ML-DFT-r2SCAN gives La2AuO5 [Cmc21, orthorhombic] a clamped-ion dielectric permittivity ε(∞) of 6.0.
ML-HSE06, on the structure from r2SCAN+U gives Mg2SiO4 (dimagnesium silicate) [Pnma, orthorhombic] a HSE06 electronic dielectric constant of 2.7.
ML-DFT-r2SCAN gives YZnPO [P3, trigonal] an ion-clamped dielectric constant (r²SCAN) of 8.0.
ML-DFT-HSE06 gives Cs2In2SiS6 [P-1, triclinic] a clamped-ion dielectric permittivity ε(∞) of 3.9.
ML-DFT-r2SCAN gives Ag2Sc2SiS6 [R3, rhombohedral] an ion-clamped dielectric constant (r²SCAN) of 7.3.
ML-DFT-HSE06 predicts that BaGeRuO5 [C2/c, monoclinic] has a clamped-ion dielectric permittivity ε(∞) of 5.5.
ML-PBEsol+U predicts that CuFeSc2O6 [Amm2, orthorhombic] has a clamped-ion dielectric permittivity ε(∞) of 10.
ML-DFT-r2SCAN gives Sr3AlWN5 [P312, trigonal] an ion-clamped dielectric constant (r²SCAN) of 5.1.
ML-DFT-r2SCAN predicts that Li6MgO4 [Fd-3m] has a clamped-ion dielectric permittivity ε(∞) of 2.7.
ML-DFT-HSE06 predicts that LaOCl (lanthanum oxide chloride) [P4/nmm, tetragonal] has a clamped-ion dielectric permittivity ε(∞) of 3.9.
ML-DFT-r2SCAN predicts that Tb2O2Se (terbium oxide selenide) [P-3m1, trigonal] has a clamped-ion dielectric permittivity ε(∞) of 5.2.
ML-HSEsol predicts that YbInP2 [P21/c, monoclinic] has a clamped-ion dielectric permittivity ε(∞) of 11.
ML-DFT-r2SCAN predicts that GdTa3Ti3O15 [P31c, trigonal] has a clamped-ion dielectric permittivity ε(∞) of 5.2.
ML-DFT-r2SCAN predicts that RbCuS4 [P212121, orthorhombic] has an ion-clamped dielectric constant (r²SCAN) of 5.0.
ML-r2SCAN+U and HSE06 predicts that Zn2V4O9 [C2/m, monoclinic] has a clamped-ion dielectric permittivity ε(∞) of 5.8.
ML-DFT-r2SCAN predicts that CaMg2AsSb [P3m1, trigonal] has a clamped-ion dielectric permittivity ε(∞) of 9.
ML-DFT-HSE06 gives Ba2Zn(OH)6 [P21/c, monoclinic] a clamped-ion dielectric permittivity ε(∞) of 2.9.
ML-DFT-HSE06 predicts that MnInGaF6 [P312, trigonal] has a clamped-ion dielectric permittivity ε(∞) of 2.4.
ML-DFT-HSE06 gives La3AlTiS7 [P63, hexagonal] a clamped-ion dielectric permittivity ε(∞) of 6.8.
ML-DFT-HSE06 gives K3WO(SH)S3 [P2/m, monoclinic] a clamped-ion dielectric permittivity ε(∞) of 3.3.
ML-DFT-r2SCAN gives BaSrNH [P21/c, monoclinic] an ion-clamped dielectric constant (r²SCAN) of 5.4.
ML-DFT-r2SCAN gives Mg4TiH17C8Br5 [P-4m2, tetragonal] a clamped-ion dielectric permittivity ε(∞) of 2.9.
ML-DFT-r2SCAN gives Li2ThS3 [C2/m, monoclinic] an ion-clamped dielectric constant (r²SCAN) of 5.3.
ML-DFT-HSE06 gives Mg2Ca3O8 [P1, triclinic] a clamped-ion dielectric permittivity ε(∞) of 3.0.